Machine-learning estimates, not calculations

## SiC (P6_3mc), interstitial vanadium diffusion, 4H, q = -1
ML-estimated DFT (r2SCAN) results
migration barrier: 2.78 eV

## BAs (F-43m), Ni migration by the interstitial mechanism, zinc-blende, charge +2
ML-r2SCAN results
migration barrier: 1.82 eV